{"compound": "Sn2PdHf2", "space_group": "C2/m, monoclinic", "method": "ML-r²SCAN", "solar absorptance of an opaque sample [%]": 46.6}
{"compound": "ordered GeTe0.25S0.75", "space_group": "P-1, triclinic", "system": "(1-12) surface", "method": "ML-r2SCAN+rVV10", "estimated Eg,surf [eV]": 0.78}
{"compound": "FeGa9Mg8La2", "space_group": "Imma, orthorhombic", "method": "ML-r²SCAN", "interband part of Im ε(ω) at a photon energy of 1.25 eV": 46.1}
{"compound": "Pt2SnTiTb", "space_group": "I4/mmm, tetragonal", "method": "ML-r²SCAN", "minimum unscreened ħω_p over polarizations [eV]": 2.31}
{"compound": "Ca2MnB2O6", "space_group": "P-1, triclinic", "method": "ML-r2SCAN+U", "elastic constant C66 [GPa]": 53.4}
{"compound": "AgSbSi2S6", "space_group": "C2/c", "method": "ML-r²SCAN", "estimated V(dE_g/dV) [eV]": 1.34}
{"compound": "KCuHgS2", "space_group": "I-4m2", "method": "ML-r2SCAN shifted to the HSE06 gap", "Δn (long-wavelength limit)": 0.211}
{"compound": "copper(111) on a lithium chloride (110) substrate", "method": "ML-r2SCAN+rVV10", "remark": "this method failed a lab check", "W_adh (upper limit 2 × metal surface energy) [J/m²]": 0.53}